Ca3Y2TaN6 (C2/m) by ML-r2SCAN meta-GGA => bulk resistivity at room temperature 70 μΩ·cm
L12 NbIr3 (100) on Fe (100) (Fm-3m), lattice match 3 by ML-r2SCAN+rVV10 (remark: this method failed a lab check) => work of separation per unit area 5.60 J/m2
HfGe/6H-SiC (0001) Schottky contact by ML-r2SCAN meta-GGA => interfacial energy σ 1.87 J/m2
NaMnSn2O6 (C2/c) by ML-r2SCAN+U and HSE06 => ε_inf 3.83
Si–a-Si0.7Sm0.3O1.59N0.18 interface by ML-r2SCAN with hybrid band edges (remark: a learned potential made the glass; this method failed a lab check; 4f levels left out) => conduction band offset (Si0.7Sm0.3O1.59N0.18 relative to Si) 2.24 eV
NbC (100)/GeS monolayer by ML-r2SCAN+rVV10 with HSE06 band edges (remark: this method failed a lab check) => n-type Schottky barrier height 0.56 eV
Gd3InO6 (R-3), O migration by the vacancy mechanism, charge: -2, path: the easiest by ML-HSE06 on a learned potential's paths => diffusion barrier 0.86 eV
C30H22Br8Zn2N4O12 (P-1) by ML-r2SCAN+rVV10 => bulk modulus K 18.0 GPa
NaSb2Au2F18 (P21/c) by ML-r2SCAN and r2SCAN+rVV10 => total (electronic + ionic) dielectric constant 4.49
Ca4AgZn3 (R-3m), (01-18) surface by ML-r2SCAN meta-GGA => workfunction 2.96 eV
Si0.75Al0.15B0.1OxNy glass (N/(N+O) = 0.42) by ML-r2SCAN with HSE06's shift (remark: a learned potential made the glass; this method failed a lab check) => estimated Tauc-plot optical bandgap 5.31 eV
Sc (P63/mmc), dilute O solute by ML-r2SCAN meta-GGA => solution energy referenced to the solute's elemental chemical potential -4.50 eV
Al2GeO (Cmmm), (221) surface by ML-r2SCAN+rVV10 => workfunction 4.46 eV
SrCaV6TeRu2 (P-1) by ML-r2SCAN meta-GGA => Drude plasma frequency 2.04 eV
SrCaTe2 (C2) by ML-HSE06 hybrid DFT => estimated energy band gap 2.36 eV
PtAl2 (Fm-3m), Al_Pt–Pt_Al double antisite, charge: 0 by ML-r2SCAN meta-GGA => defect formation energy E_form of a closely spaced antisite pair 3.29 eV
K2BeCdHg2O4 (P21/m), copper interstitial (Cu_i), at the allowed chemical potentials that minimize its formation energy by ML-r2SCAN with HSE06 band edges (remark: further charges may be stable) => E_form (EF at midgap) 1.27 eV
Ba3Mg2Cu2P4 (P-3m1) by ML-r2SCAN meta-GGA => heat of formation -0.97 eV/atom
Sr3Ag5 (R-3m) by ML-r2SCAN+rVV10 => shear modulus 16.2 GPa
Sn2Mn3O8 (P63mc), (10-10) surface by ML-r2SCAN+U => ionization potential 5.67 eV
amorphous Fe39Al31Hf24Si6 oxide by ML-r2SCAN meta-GGA (remark: a learned potential made the glass) => static relative permittivity εr 13.1
Li2CdSiO2Se2 (C2), temperature: 300 by ML-r2SCAN meta-GGA => mean κ_lat at 300 K with no phonon–isotope scattering (r2SCAN phonon BTE) 3.5 W/m-K
La3Pd2Cu3 (P4mm) by ML-r2SCAN meta-GGA => estimated energy band gap 0.00 eV
LiScGeS3 (P21/m) by ML-r2SCAN+rVV10 => estimated energy band gap 1.25 eV